crystal; method; remark; static relative permittivity εr
Zr0.75La0.17Bi0.08Ox glass; ML-DFT (r2SCAN); a learned potential made the glass; 24.8
amorphous Ni88Lu12 oxide; ML-DFT (r2SCAN); a learned potential made the glass; 13.0
amorphous Zr31Se69; ML-DFT (r2SCAN); a learned potential made the glass; 20.1
Bi-Mg-O-N glass (cation ratio Bi:Mg = 81:19, N/(N+O) = 0.15); ML-DFT (r2SCAN); a learned potential made the glass; 23.3
amorphous Zn49Mg33Sn18 oxide; ML-DFT (r2SCAN); a learned potential made the glass; 12.5
amorphous B39Si38Na23 oxide; ML-DFT (r2SCAN); a learned potential made the glass; 4.78
Ge–Si–Se glass (53 at.% Ge, 22 at.% Si and 25 at.% Se); ML-DFT (r2SCAN); a learned potential made the glass; 17.4
Si-Al-B-O-N glass (cation ratio Si:Al:B = 45:37:18, N/(N+O) = 0.72); ML-DFT (r2SCAN); a learned potential made the glass; 8.3
GeZrOx glass (Ge:Zr = 73:27); ML-DFT (r2SCAN); a learned potential made the glass; 9.3
silicon-carbon glass (65 at.% Si and 35 at.% C, mass density 2.481 g cm⁻³); ML-DFT (r2SCAN); a learned potential made the glass; 16.2
Y0.44Sr0.41Hf0.15Ox glass; ML-DFT (r2SCAN); a learned potential made the glass; 16.2
Si–As–Te glass (22 at.% Si, 9 at.% As and 69 at.% Te); ML-DFT (r2SCAN); a learned potential made the glass; 15.0
PYSiOx glass (P:Y:Si = 77:18:5); ML-DFT (r2SCAN); a learned potential made the glass; 5.92
Si-B-O-N glass (cation ratio Si:B = 74:26, N/(N+O) = 0.72); ML-DFT (r2SCAN); a learned potential made the glass; 6.69
amorphous Al53Si40B7 oxynitride with 50% N; ML-DFT (r2SCAN); a learned potential made the glass; 8.3
Sr0.41Ga0.31Ba0.28Ox glass; ML-DFT (r2SCAN); a learned potential made the glass; 13.9
amorphous Nb83In17 oxide; ML-DFT (r2SCAN); a learned potential made the glass; 21.9
Hf-Si-O-N glass (cation ratio Hf:Si = 89:11, N/(N+O) = 0.22); ML-DFT (r2SCAN); a learned potential made the glass; 19.7
Al0.56Si0.38Mg0.06Ox glass; ML-DFT (r2SCAN); a learned potential made the glass; 6.55
NbSiOx glass (Nb:Si = 90:10); ML-DFT (r2SCAN); a learned potential made the glass; 20.7
Ge–Si–S glass (47 at.% Ge, 6 at.% Si and 47 at.% S); ML-DFT (r2SCAN); a learned potential made the glass; 16.9
amorphous Mg36Zr35C29 oxynitride with 50% N; ML-DFT (r2SCAN); a learned potential made the glass; 17.8
Ti0.51Nb0.3Si0.19Ox glass; ML-DFT (r2SCAN); a learned potential made the glass; 19.4
amorphous Ga46Zr26Sr18W10 oxide; ML-DFT (r2SCAN); a learned potential made the glass; 14.1